| formula | method | specific interface energy γi [J m⁻²] |
|---|---|---|
| Ir/GaN(000-1) interface | ML-DFT (r2SCAN) | 1.53 |
| BaSi/ZnO(0001) interface | ML-DFT (r2SCAN) | -2.24 |
| CoSi2 on ZnSe(110) | ML-DFT (r2SCAN) | 1.72 |
| TiB2/AlGaSb2(001) interface | ML-DFT (r2SCAN) | 2.19 |
| Pd2As/3C-SiC(110) interface | ML-DFT (r2SCAN) | 1.60 |
| Ta/Ga2AsP(110) interface | ML-DFT (r2SCAN) | 0.13 |
| ScSe on diamond(001) | ML-DFT (r2SCAN) | 3.42 |
| MoIr3/6H-SiC(0001) interface | ML-DFT (r2SCAN) | 0.76 |
| TaV2/AlP(110) interface | ML-DFT (r2SCAN) | 0.43 |
| V2C/3C-SiC(001) interface | ML-DFT (r2SCAN) | 2.50 |
| ErGa2/Si(111) interface, with interfacial Au | ML-DFT (r2SCAN) | 0.44 |
| Mo2N on BP(001) | ML-DFT (r2SCAN) | 1.20 |
| Hf4CuSi4 on SiGe(001) | ML-DFT (r2SCAN) | 1.11 |
| TiB/In2AsP(001) interface | ML-DFT (r2SCAN) | 0.80 |
| PtGe2/ZnTe(110) interface | ML-DFT (r2SCAN) | 0.84 |
| TiIr on InGaAs2(001) | ML-DFT (r2SCAN) | 0.73 |
| Ta3Sn/In2AsP(001) interface | ML-DFT (r2SCAN) | 0.36 |
| Cr/GaAs(110) interface | ML-DFT (r2SCAN) | 1.69 |
| TaPd3/In2AsP(001) interface | ML-DFT (r2SCAN) | 0.47 |
| RhIn/AlGaSb2(001) interface | ML-DFT (r2SCAN) | 0.35 |
| Ti2Ga3/AlGaAs2(110) interface | ML-DFT (r2SCAN) | 0.91 |
| RhAs/ZnTe(110) interface | ML-DFT (r2SCAN) | 0.88 |
| Hf2Si/diamond(110) interface | ML-DFT (r2SCAN) | 3.61 |
| HfPd3 on AlGaSb2(110) | ML-DFT (r2SCAN) | 0.75 |
| Ni2In3/InGaAs2(001) interface | ML-DFT (r2SCAN) | 0.86 |
| Be/β-Ga2O3(001) interface | ML-DFT (r2SCAN) | -2.76 |
| TaPd2/InAlP2(110) interface | ML-DFT (r2SCAN) | 0.53 |
| NbO/AlSb(110) interface | ML-DFT (r2SCAN) | -0.64 |
| Ti2Pd3/BAs(110) interface | ML-DFT (r2SCAN) | 0.72 |
| Cr3Si/AlAs(001) interface | ML-DFT (r2SCAN) | 2.22 |
| PdSn/6H-SiC(0001) interface | ML-DFT (r2SCAN) | 1.67 |
| Yb/In2AsP(001) interface | ML-DFT (r2SCAN) | -2.94 |